an ML model of a dielectric-dependent hybrid+SOC predicts that the junction between β-Ga1.25Al0.75O3 and β-AlGa0.5In0.5O3, coherently strained to (010)-oriented β-Ga2O3 (remark: this method failed a lab check) has a hole barrier from the first layer into the second of 0.07 eV. ML-DFT (r2SCAN) predicts that Hf6Y16Ge7 in Fm-3m has a shear modulus of 40.9 GPa.